Surrogate-model predictions (not calculations):

compound & space group & functional & reflectance at the dip [%] \\
\hline
tetragonal ZnTe$_{2}$SiAs$_{4}$ & I-42m & ML-r²SCAN+rVV10 & 36.0 \\
triclinic intermetallic Ba$_{2}$NiRh$_{2}$ & P-1 & ML-DFT (r2SCAN) & 47.2 \\
LaAuZn3 & Cmcm & ML-DFT (r2SCAN) & 51.6 \\
orthorhombic La$_{2}$AgGe$_{2}$Pd$_{3}$Au$_{10}$ & Pmma & ML-DFT (r2SCAN) & 48.0 \\
monoclinic intermetallic NbFe$_{10}$Cu$_{3}$Rh$_{2}$ & P2 & ML-DFT (r2SCAN) & 54.5 \\
tetragonal intermetallic PdZr$_{2}$In$_{3}$ & P4/mmm & ML-DFT (r2SCAN) & 45.5 \\
Ba6MgAg5 & Pn-3 & ML-DFT (r2SCAN) & 27.1 \\
AlMo$_{2}$ScC$_{2}$ MAX phase & - & ML-DFT (r2SCAN) & 40.6 \\